Output of a DFT surrogate (not simulated directly):

CsSrCl3·6H2O (C2/c) by ML-r2SCAN => shear modulus 8.8 GPa
amorphous SiO2/HfO2 with an oxide layer of Ac, at 3.6×10¹⁴ cations/cm² by ML-r2SCAN (remark: a learned potential made the glass; this method failed a lab check; the HfO2 is largely crystalline) => Vt shift -0.599 V
Im-3m Na(110) on Fm-3m SrO(100) by ML-r²SCAN+rVV10 with HSE06 band edges (remark: this method failed a lab check) => ΦBn 1.21 eV
ScNi2Sn (Fm-3m) by ML-r2SCAN (remark: without LO-TO splitting) => highest-frequency Γ mode without LO–TO splitting 239 1/cm